# Predictions of a model fitted to DFT for possibly hypothetical materials (not calculations)

ML-r2SCAN+rVV10 run on amorphous Si19Sb74Te7 (remark: a learned potential made the glass) finished: density = 5.50 g/cm³
ML-HSE06 with spin–orbit coupling run on Zn0.875Mg0.125Se0.9375Te0.0625/InxAl1−xP (x = 0.5), strained to AlAs0.625P0.375 (001) (remark: this method failed a lab check) finished: electron barrier from the first layer into the second = 0.04 eV